Estimates for ideal, clean interfaces

Q: What does estimated r2SCAN+rVV10 give for a cobalt digermanide (111)/copper diselenide (010) stack?
A: The work of separation per unit area is 0.98 J/m^2.

Task: estimate the estimated r2SCAN+rVV10 result for a chrome carbide (001)/tetragonal yttrium disilicide (001) stack.
Answer: work of separation per unit area 4.05 J/m^2

Task: estimate the estimated r2SCAN+rVV10 result for Ni(111) on Al-ended Ti3AlC2(0001) (312 MAX structure) (remark: this method has passed no lab check, and failed one on pairs that react).
Answer: interface separation energy 4.38 J/m^2

Task: estimate the estimated r2SCAN+rVV10 result for a Pt3Si (10-1)/cesium peroxide (010) stack (remark: this method failed a lab check: work of separation).
Answer: work of separation per unit area 1.23 J/m^2

Task: estimate the estimated r2SCAN+rVV10 result for a Cu3Au (100)/platinum diselenide (0001) stack.
Answer: work of separation per unit area 1.47 J/m^2

Task: estimate the estimated r2SCAN+rVV10 result for an yttrium nitride (100)/cesium oxide (0001) stack.
Answer: work of separation per unit area 0.26 J/m^2

Q: What does estimated r2SCAN+rVV10 give for a titanium hydride (101)/aluminum phosphide (110) stack (remark: this method failed a lab check: work of separation)?
A: The work of separation per unit area is 1.22 J/m^2.

Q: What does estimated r2SCAN+rVV10 give for yttrium (0001) bonded to scandium diboride (10−11) (aluminium diboride type) (remark: this method has passed no lab check, and failed one on pairs that react)?
A: The interface separation energy is 2.68 J/m^2.